Surrogate-model predictions

Pm-3m HfIr3(100) on Fm-3m PmPo(100) by ML-estimated r2SCAN+rVV10 -> work of separation per unit area 3.17 J/m^2
Pd(001)/valentinite-structured Sb2O3(100) interface by ML-estimated r2SCAN+rVV10 (remark: this method failed a lab check: a work of adhesion's change between two substrates) -> interface separation energy 0.93 J/m^2
film of hexagonal La(0001) on orthorhombic WP2(021) by ML-estimated r2SCAN+rVV10 -> work of separation per unit area 3.23 J/m^2
film of cubic ThO2(111) on antifluorite K2S(111) by ML-estimated r2SCAN+rVV10 -> work of separation per unit area 0.24 J/m^2
film of hexagonal Cr2AlC(0001) on B32 LiGa(110) by ML-estimated r2SCAN+rVV10 -> work of separation per unit area 3.22 J/m^2
film of orthorhombic Bi2TeO6(010) on tetragonal CaHCl(001) by ML-estimated r2SCAN+rVV10 -> work of separation per unit area 0.63 J/m^2
film of tetragonal MoO2(001) on orthorhombic AlGaN2(010) [wurtzite (10-10)] by ML-estimated r2SCAN+rVV10 (remark: this method failed a lab check: work of separation) -> work of separation per unit area 2.29 J/m^2
film of hexagonal Cd(0001) on cubic PdCu3(111) by ML-estimated r2SCAN+rVV10 -> work of separation per unit area 2.26 J/m^2
film of hexagonal Ho(0001) on Co2Si-type Ni2Ge(100) by ML-estimated r2SCAN+rVV10 -> work of separation per unit area 3.4 J/m^2
film of rhombohedral LiPb(01-12) on cubic Ir(100) by ML-estimated r2SCAN+rVV10 -> work of separation per unit area 3.16 J/m^2
film of TiSi2(001) (Fddd) on orthorhombic PbO(100) by ML-estimated r2SCAN+rVV10 (remark: this method failed a lab check: work of separation) -> work of separation per unit area 0.58 J/m^2
P63/mmc Hf(10-10) on Fm-3m LiI(110) by ML-estimated r2SCAN+rVV10 (remark: this method failed a lab check: work of separation) -> work of separation per unit area 0.88 J/m^2
Fd-3m YNi2(110) on I41/a CaZnF4(001) by ML-estimated r2SCAN+rVV10 (remark: this method failed a lab check: work of separation) -> work of separation per unit area 1.88 J/m^2
film of α-Ti2Se(110) on hexagonal Zn(0001) by ML-estimated r2SCAN+rVV10 -> work of separation per unit area 2.34 J/m^2
film of β-BaCu4S3(011) on orthorhombic SnS(100) by ML-estimated r2SCAN+rVV10 -> work of separation per unit area 0.51 J/m^2
Fm-3m Au(111) on P-3m1 SrMg2As2(0001) by ML-estimated r2SCAN+rVV10 (remark: this method failed a lab check: work of separation) -> work of separation per unit area 1.4 J/m^2
film of tetragonal TaO2(100) on cubic Ir(110) by ML-estimated r2SCAN+rVV10 -> work of separation per unit area 2.57 J/m^2
film of CaF2-type NiSi2(110) on monoclinic Cu6Sn5(001) by ML-estimated r2SCAN+rVV10 -> work of separation per unit area 1.84 J/m^2
film of monoclinic Ni3Sn4(001) on tetragonal V8N(100) by ML-estimated r2SCAN+rVV10 -> work of separation per unit area 3.89 J/m^2
film of rhombohedral Bi(0001) on CuAu-type NbIr(100) by ML-estimated r2SCAN+rVV10 -> work of separation per unit area 2.39 J/m^2
film of cubic LaRh2(111) on orthorhombic LaGaO3(110) by ML-estimated r2SCAN+rVV10 (remark: this method failed a lab check: work of separation) -> work of separation per unit area 2.25 J/m^2
film of body-centered cubic Li(111) on antifluorite Na2Te(111) by ML-estimated r2SCAN+rVV10 (remark: this method failed a lab check: work of separation) -> work of separation per unit area 0.6 J/m^2
Fm-3m Al(100) on Pm-3m Mg3NF3(100) by ML-estimated r2SCAN+rVV10 (remark: this method failed a lab check: work of separation) -> work of separation per unit area 0.77 J/m^2
film of orthorhombic MoP2(010) on orthorhombic Nb3B4(001) by ML-estimated r2SCAN+rVV10 -> work of separation per unit area 3.39 J/m^2
Pd(111)/wolframite-structured InTaO4(010) interface by ML-estimated r2SCAN+rVV10 (remark: this method failed a lab check: a work of adhesion's change between two substrates) -> interface separation energy 1.42 J/m^2
film of CaCu5-type ThIr5(10-10) on CsCl-type TiRe(100) by ML-estimated r2SCAN+rVV10 -> work of separation per unit area 5.74 J/m^2
Pt(111)/scheelite-structured BaWO4(101) interface by ML-estimated r2SCAN+rVV10 (remark: this method failed a lab check: a work of adhesion's change between two substrates) -> interface separation energy 0.63 J/m^2
film of trigonal MgBe2N2(0001) on tetragonal PtS(110) by ML-estimated r2SCAN+rVV10 -> work of separation per unit area 0.88 J/m^2
film of hexagonal Mg(0001) on cubic CsPbCl3(100) by ML-estimated r2SCAN+rVV10 (remark: this method failed a lab check: work of separation) -> work of separation per unit area 0.36 J/m^2
film of tetragonal Ba2Nb5O9(001) on orthorhombic Pd2B(010) by ML-estimated r2SCAN+rVV10 -> work of separation per unit area 1.43 J/m^2
film of orthorhombic PbBr2(001) on cubic Na2Se(111) by ML-estimated r2SCAN+rVV10 -> work of separation per unit area 0.46 J/m^2
Fd-3m NdPt2(111) on F-43m CdTe(100) by ML-estimated r2SCAN+rVV10 (remark: this method failed a lab check: work of separation) -> work of separation per unit area 1.83 J/m^2